Values estimated by a neural network for known or invented materials:

When IrAuGa2Te4 [Pc] (temperature: 300) is calculated with ML-r2SCAN, the mean lattice thermal conductivity with one isotope of each element at 300 K by the Boltzmann equation in r2SCAN is 1.5 W/(m K).
We ran ML-r2SCAN+U on Ba3NiNb2O9 [P-3m1] (at T = 300 K) and found that its isotopically pure lattice thermal conductivity is 5 W/(m K).